Properties predicted by machine learning for possibly hypothetical materials (not simulated directly).

| Formula | Space group | Case | Theory | Result |
|---|---|---|---|---|
| Ge4MnPt3Sr2 | P-4m2 | - | ML-r2SCAN | ω_p,min 2.18 eV |
| Mn9RuSb2 | P-3m1 | - | ML-r2SCAN | site magnetic moment (max.) 4.0 μB |
| Al6Ba7O18Pt | R-3 | - | ML-r2SCAN | ⟨ω_ph⟩ 357 cm-1 |
| Ni20Ga3B6 | P63/mcm | - | ML-r2SCAN | reflectance at 650 nm 60.1 % |
| ZrTiZnAl | P4mm | - | ML-r2SCAN | Ranganathan–Ostoja-Starzewski anisotropy index 1.64 |
| n = 3 Ruddlesden–Popper O10Sr4Ti3 | - | - | ML-r2SCAN shifted to the HSE06 gap | ν_d 21.2 |
| In2Ir2RhSr3Zn | Amm2 | - | ML-r2SCAN | solar-weighted absorptance of an optically thick sample 41.2 % |
| Ce3GaI3 | I4132 | - | ML-r2SCAN+rVV10 | absorptive part of the interband relative permittivity at 0.5 eV 18.0 |
| Ag2Rb2S2Se2Zr | C2 | - | ML-r2SCAN+rVV10 shifted to the HSE06 gap | n(0) 2.24 |
| BaFeIn2 | Fmmm | - | ML-r2SCAN | real dielectric function ε_1(633 nm) -2.3 |
| CaGd3LuO13Si3 | P63 | neutral V_O center, in the oxygen-rich limit | ML-r2SCAN | unrelaxed formation energy E_f 6.4 eV |
| Br4Cs6O | R-3c | 300 K | ML-r2SCAN+rVV10 | Λ_median of heat-carrying phonons 8.4 nm |